# Learned estimates of DFT results for real and hypothetical materials (not first-principles results)

[ML-r2SCAN] AgGaSr3 in Cmcm, (151) facet: work function Φ = 2.65 eV
[ML-r2SCAN] CrPtRh2 in I-4m2, (100) facet: surface energy per unit area = 2.34 J m-2